These calculated values have been blurred a little, so none is exact.

For the Al host with Mn solute at T = 900 K, we find the approximate r²SCAN Gibbs free energy of grain boundary segregation to be -0.1 eV.
With the approximate HSE functional, the binding energy (positive = bound) for neutral pair from neutral constituents for a Na-on-Zn substitution adjacent to a Na-on-Zn substitution in wurtzite zinc oxide (remark: a level of Na_Zn may be missing) works out to about 0.78 eV.
Method: approximate PBE0; property: binding energy (positive = bound) for H_i• + H_i• -> (H_i–H_i)••; structure: an interstitial H atom adjacent to an interstitial H atom in wurtzite zinc oxide; value: about -0.05 eV.
Approximate r2SCAN+rVV10 with HSE06 band edges predicts the conduction band step from La2Hf2O7 to AlSb for F-43m AlSb(110) on Fd-3m La2Hf2O7(110) to be about -1.31 eV.
